Approximate values from a learned model.

## W (110) contact to SnS2 monolayer
ML-r2SCAN+rVV10 results
unrelaxed interfacial cleavage energy: 7.60 J/m²